Wherever a method is named below, the value is a machine-learned estimate of what it would give, not a calculation or measurement. Some random noise has been added.

In the ML-predicted HSE06 description of H substituting for P as a nearest neighbour of the Ca-on-Ga substitution in GaP (F-43m) (remark: all defects neutral), the binding energy is 2.2 eV.
We report the ML-predicted HSE06 defect binding energy (pair and separate parts all uncharged, positive means bound) for the vanadium adatom and substitutional Sb on the S site in adjacent positions in the monolayer MoS2 lattice as 0.9 eV.
The ML-predicted HSE06 functional places the association energy (energy released on pairing, with all species neutral) for a vacancy on the O sublattice with the Cl_O substitutional defect as its nearest neighbour in ZrSiO4 at about 1.0 eV.
Modelling the Si_O substitutional defect immediately neighbouring Ca at a site normally held by Ti in TiO2 (I41/amd) with ML-predicted HSE06, one finds that the neutral binding energy (referenced to the two isolated neutral defects, positive if pairing is favoured) is 1.9 eV.
Our ML-predicted HSE06 estimate of the pair dissociation energy (energy needed to split the neutral pair into isolated neutral defects) for monoclinic ZrO2 containing one Ag atom in an interstitial position and the O vacancy as nearest neighbours is 1.9 eV.
The ML-predicted HSE06 value of the pair binding energy (energy of the isolated neutral defects minus that of the neutral pair) for bulk 2H-WSe2 containing the Fe-on-W substitution and one F atom in place of a host Se atom as nearest neighbours is 1.7 eV.
At the ML-predicted HSE06 level, the binding energy (drop in energy from two distant neutral defects to one neutral pair) for the Cu_i defect and substitutional Bi on the Hf site on neighbouring sites in HfZrO4 (Pc) is 1.45 eV.
Within ML-predicted HSE06, the pairwise binding energy for the first-neighbour pair formed by a single Se atom replacing As and the Pd_i defect in zinc-blende AlAs (remark: all defects neutral) comes to 0.5 eV.
As for interstitial F adjacent to S at a site normally held by P in InP (remark: all defects neutral), the defect-defect binding energy with ML-predicted HSE06 comes out at 1.9 eV.
The entry for a complex of Sb occupying one Al site and an interstitial Pd atom at nearest-neighbour separation in AlN (remark: all defects neutral) records the ML-predicted HSE06 pairwise binding energy as 1.1 eV.
Turning to a pair of adjacent defects in monolayer WSe2 comprising Te substituting for Se and a single Se vacancy, the ML-predicted HSE06 neutral binding energy (referenced to the two isolated neutral defects, positive if pairing is favoured) amounts to 1.19 eV.
In the case of a complex of an extra Ru atom on the monolayer and an adsorbed N atom at nearest-neighbour separation in monolayer MoSe2, the binding energy (cost of moving the two defects far apart, all species neutral) from ML-predicted HSE06 is 2.4 eV.
The ML-predicted HSE06 data give the complex binding energy (sum of the two neutral formation energies minus that of the neutral pair) for substitutional Br on the Se site immediately neighbouring a single Mo adatom in monolayer MoSe2 as about 2.13 eV.
